lithium iodide (100)/red lead (100) interface / ML-r2SCAN+rVV10 (remark: this method failed a lab check) / work of separation: 0.47 J/m²
magnesium germanium phosphide (001)/hafnium oxide (011) [Pbca] interface / ML-r2SCAN+rVV10 (remark: this method failed a lab check) / work of separation: 1.44 J/m²
Pm-3m ScPt3(110) on P21/m HfSe3(001) / ML-r2SCAN+rVV10 (remark: this method failed a lab check) / work of separation: 1.63 J/m²
Pm-3m TbHg(111) on I4/mcm Po2Si(101) / ML-r2SCAN+rVV10 (remark: this method failed a lab check) / work of separation: 2.33 J/m²
gallium arsenide (110)/cobalt disilicide (111) interface / ML-r2SCAN+rVV10 (remark: this method failed a lab check) / work of separation: 1.50 J/m²
hexagonal molybdenum ditelluride (0001)/KHgF₃ (100) interface / ML-r2SCAN+rVV10 (remark: this method failed a lab check) / work of separation: 0.57 J/m²
Hf₃AlN (001)/neodymium oxytelluride (102) interface / ML-r2SCAN+rVV10 (remark: this method failed a lab check) / work of separation: 1.44 J/m²
Imm2 Cu2SnTe3(010) on P-62m CaAgP(10-10) / ML-r2SCAN+rVV10 (remark: this method failed a lab check) / work of separation: 1.14 J/m²